Machine-learning estimates, not calculations

{"compound": "monoclinic Co2Al9 (101) covered by hexagonal Lu (10-11)", "method": "ML-r2SCAN+rVV10", "separation work [J/m^2]": 3.5}
{"compound": "tetragonal PtS (101) covered by tetragonal ZrO2 (100)", "method": "ML-r2SCAN+rVV10", "separation work [J/m^2]": 0.76}
{"compound": "hexagonal Co (0001) covered by rhombohedral Y2C (0001)", "method": "ML-r2SCAN+rVV10", "separation work [J/m^2]": 3.35}
{"compound": "orthorhombic TcP3 (100) covered by cubic Ir2P (111)", "method": "ML-r2SCAN+rVV10", "remark": "this method failed a lab check: work of separation", "separation work [J/m^2]": 2.92}
{"compound": "rhombohedral CdCl2 (0001) covered by orthorhombic CoB (001)", "method": "ML-r2SCAN+rVV10", "remark": "this method failed a lab check: work of separation", "separation work [J/m^2]": 0.39}
{"compound": "monoclinic NbAs2 (20-1) covered by hexagonal YSi2 (11-20)", "method": "ML-r2SCAN+rVV10", "separation work [J/m^2]": 1.57}
{"compound": "cubic V3Sn (110) covered by monoclinic CuAl (11-2)", "method": "ML-r2SCAN+rVV10", "separation work [J/m^2]": 4.44}
{"compound": "orthorhombic LaAsTe (001) covered by cubic CaS (100)", "method": "ML-r2SCAN+rVV10", "separation work [J/m^2]": 0.83}
{"compound": "tetragonal CaGeN2 (110) covered by cubic ZrRh3 (110)", "method": "ML-r2SCAN+rVV10", "remark": "this method failed a lab check: work of separation", "separation work [J/m^2]": 2.84}
{"compound": "orthorhombic Ga (001) covered by hexagonal Sr (0001)", "method": "ML-r2SCAN+rVV10", "separation work [J/m^2]": 2.12}
{"compound": "P21/m HfTe3(001) on P63/mmc RhTe(10-10)", "method": "ML-r2SCAN+rVV10", "separation work [J/m^2]": 0.4}
{"compound": "tetragonal CaHI (001) covered by cubic Pb (100)", "method": "ML-r2SCAN+rVV10", "remark": "this method failed a lab check: work of separation", "separation work [J/m^2]": 0.25}